Estimates, from a fitted model

ML-estimated band gap [electronvolts]
Pr2MnCoO6, 1.2
Cd0.54Hg0.46Te, 0.43
Zn0.05Ba0.95YCuS3, 2.4
BrH4Hg4O, 2.6
Hg3I8Rb2, 2.5
Yb1.75Fe0.25O3, 3.8
Rb2Bi8S3, 0.55
Pb0.368Cu0.032Ca0.3Sr0.3MoO4, 3.0
Bi0.4Dy0.6VO4 [I41/amd], 2.8
O12Sm2W3, 4.0
TlNO2 [R-3m], 2.5
Al6Ge3K4O17, 5.9
LiHo7Hf3Se17, 1.4
Bi4O12PtTe4, 2.0
P2PdS6, 1.7
KAg3B4O8, 2.7